rhombohedral GeTe (11$\bar{2}$0) on top of monoclinic ScNbO$_{4}$ (110)
functional: ML-r2SCAN+rVV10 with HSE06 band edges
conduction offset (film less substrate): -0.45 eV

Fm-3m Na2Te(111) on I4/mmm Ca4P2O(001)
functional: ML-r2SCAN+rVV10 with HSE06 band edges
conduction offset (film less substrate): -0.18 eV